Surrogate-model predictions for possibly hypothetical materials (not first-principles results).

ML-DFT-r2SCAN run on MnZnIrO2 (space group I4mm) finished: slope of ln(magnetic moment) vs. ln(volume) = 0.38
ML-DFT-HSE06 run on tetragonal GeCl₂ (germanous chloride) (space group P4₂/mnm, no. 136) finished: estimated lowest direct bandgap = 3.10 eV